Rough figures, taken from calculations and perturbed at random

1. β-Ga2O3 (space group C2/m), Mg on Ga's site next to a vacancy of Ga: approximate HSE06 (remark: Mg_Ga–v_Ga(+1) can rearrange into a lower defect; the host may rearrange around Mg_Ga–v_Ga(+1); Mg_Ga–v_Ga can rearrange into a lower defect; v_Ga(+1) can rearrange into a lower defect; the host may rearrange around v_Ga(+1); v_Ga can rearrange into a lower defect) binding energy of the complex formed via Mg_Ga(0) + v_Ga(+1) → Mg_Ga–v_Ga(+1) 0.15 eV
2. Hf0.5Zr0.5O2 in hafnia's polar orthorhombic form, with Hf and Zr in alternate (001) planes, 1NN complex of one Ti atom in place of a host Hf atom with a single N atom replacing O: approximate HSE06 transition level above valence band (-2/-3) 5.17 eV
3. SiC (space group F-43m), migration of interstitial N, 3C, charge 0, unpaired electrons: 1: approximate r2SCAN migration barrier (in all three dimensions) 1.91 eV
4. bulk hexagonal BN, N substituting for B and the O-on-N substitution side by side: approximate HSE06 (remark: some electrons of N_B–O_N(-2) may be the host's own) -1/-2 level relative to the VBM 5.06 eV
5. wurtzite GaN (space group P63mc), C on Ga's site next to Sc on Ga's site: approximate HSE06 defect-pair binding energy for C_Ga(+2) + Sc_Ga(0) → C_Ga–Sc_Ga(+2) 0.95 eV
6. α-Al2O3 (space group R-3c), Ga on Al's site next to interstitial Cu: approximate HSE06 pair binding energy at total charge +3 0.09 eV
7. zinc-blende GaAs, Mg substituting for Ga as a nearest neighbour of C substituting for As: approximate HSE06 binding energy associated with C_As(-1) + Mg_Ga(-1) → C_As–Mg_Ga(-2) -0.19 eV
8. diamond cubic Si (space group Fd-3m), Se occupying one Si site adjacent to Se at a site normally held by Si: approximate HSE06 ε(+1/0) above the valence band maximum 0.84 eV